Approximate values from a learned model for known or invented materials (not first-principles results):

Q: What does ML-r2SCAN give for a (110) slab of NiAl$_2$ in No. 225?
A: The surface energy is 1.66 J/m2.